Machine-learning estimates, not calculations

We ran estimated r²SCAN+rVV10 on R32 Ni3S2(10-11) on Pm-3m LaMg(111) and found that its work of separation W_sep is 2.76 J/m^2. When tetragonal CoPt(001) on tetragonal ZnSiAs2(110) is calculated with estimated r²SCAN+rVV10 (remark: this method failed a lab check: work of separation), the work of separation W_sep is 3.22 J/m^2.